According to ML-r2SCAN+SOC, triclinic Sc(NH3)Br3 (space group P-1, triclinic) has a VB spin splitting of 0.00 meV.